Machine-learning estimates for possibly hypothetical materials (not first-principles results)

[ML-r2SCAN] monoclinic FeSiP (Cc, No. 9): real part ε_1 of the complex permittivity for 633 nm light = 19.2
[ML-r2SCAN] tetragonal Rh3PtPd4 (I4/mmm, No. 139): real part ε_1 of the complex permittivity for 633 nm light = -24.4